# ML estimates for materials that may not exist

P2₁/m HfSe₃(10-1) deposited on Fd-3m Si(110), fit 2
functional: ML-r2SCAN+rVV10
remark: this method failed a lab check
work of separation: 1.24 J/m²

TmMoO4Cl (space group R-3), O vacancy
functional: ML-hybrid DFT (HSE06)
remark: further charges may be stable; 4f levels left out
transition level above valence band (+1/0): 3.41 eV

monoclinic Mg₃Cu₃IrRh (space group Pm)
functional: ML-DFT (r2SCAN)
bulk modulus: 123 GPa

orthorhombic AgCdScTe₃ (space group C222₁), (310) slab
functional: ML-DFT (r2SCAN)
surface energy: 0.32 J/m²

MgSb2S4 (space group R-3m)
functional: ML-r2SCAN+rVV10, averaged at 300 K
mean hole mass: 0.76 mₑ

amorphous Si70Zr30 oxide
functional: ML-r2SCAN+rVV10
remark: a learned potential made the glass
density: 3.04 g/cm³

orthorhombic Na₉Li₃Be₆SeF₂₂ (space group Fdd2)
functional: ML-DFT (r2SCAN)
electron effective mass: 0.63 electron masses

tetragonal Mg₂SiO₄ (space group P-42₁m)
functional: ML-DFT (r2SCAN)
mean linear thermal expansion at 300 K: 3.9 ppm/K

triclinic Sc₄Ti₃O₁₂ (space group P1), Ti vacancy
functional: ML-hybrid DFT (HSE06)
remark: further charges may be stable
transition level above valence band (+1/0): 1.37 eV

MgCuGe2 (space group Cmcm)
functional: ML-DFT (r2SCAN)
plasma frequency: 5.72 eV

amorphous SiO₂/HfO₂ with a mixed-oxide dipole layer (50% B, 50% W, 10.9×10¹⁴ cations/cm²)
functional: ML-DFT (r2SCAN)
remark: a learned potential made the glass; this method failed a lab check; the HfO2 is largely crystalline
threshold shift: -0.211 V

monolayer Bi2Se3 on Ir(111)
functional: ML-r2SCAN+rVV10 with HSE06 band edges
remark: this method failed a lab check
electron barrier: -0.64 eV

MgSc2O4 (space group Imma)
functional: ML-DFT (r2SCAN)
static dielectric constant: 13.9

RhPb₂–α-Ga₂O₃(11-20) interface
functional: ML-r2SCAN with HSE06 band edges
remark: this method failed a lab check
electron barrier: 0.78 eV

monoclinic CaO₂ (space group C2/c), I atom occupying an O lattice site
functional: ML-hybrid DFT (HSE06)
remark: further charges may be stable
transition level above valence band (+1/0): 1.96 eV

V(110) on a pseudobrookite-structured Ta₃N₅(110) substrate
functional: ML-r2SCAN+rVV10 with HSE06 band edges
electron barrier: 0.24 eV